Approximate values from a learned model for possibly hypothetical materials.

ML-r²SCAN gives a (1 1 1)-oriented CrSbZn surface (F-43m) an E_ads(O) from r2SCAN of -0.6 eV.